Learned estimates of DFT results for possibly hypothetical materials (not simulated directly)

compound, space group, method, result
InRuSr₂N, "P4/mmm, tetragonal", ML-r²SCAN, plasma frequency ω_p 4.4 eV
PdLaBa₂, "Immm, orthorhombic", ML-r²SCAN, modulus of elasticity in shear 7 GPa